Machine-learning estimates, not calculations

Crystal  Symmetry  Case  Method  Result
baddeleyite-type hafnium oxide  -  complex formed by oxygen-site fluorine and sodium at an interstitial site  surrogate HSE06  binding energy (Fermi level in the middle of the gap, positive = bound) -0.17 eV
4H-silicon carbide  P6₃mc, no. 186  complex formed by carbon-site manganese and carbon-site oxygen  surrogate HSE06  binding energy (Fermi level at the conduction band minimum, positive = bound) 1.38 eV
corundum (alumina)  -  complex formed by aluminum-site strontium and chromium at an interstitial site  estimated HSE06  binding energy (Fermi level in the middle of the gap, positive = bound) 0.72 eV